Estimates for ideal, clean interfaces

Imm2 Cu2SnTe3(101) on P-6m2 MoP(0001); surrogate r²SCAN+rVV10; interfacial work of separation: 2.83 J m-2
Pd(111) on TaN(110) (rock salt type); surrogate r²SCAN+rVV10 (remark: this method has passed no lab check, and failed one on pairs that react); interfacial work of separation: 4.37 J m-2
Im-3m W(100) on P-3m1 CaCd2As2(0001); surrogate r²SCAN+rVV10 (remark: this method failed a lab check: work of separation); interfacial work of separation: 2.31 J m-2
Pm-3m LaSn3(100) on R-3c AlF3(01-12); surrogate r²SCAN+rVV10 (remark: this method failed a lab check: work of separation); interfacial work of separation: 0.84 J m-2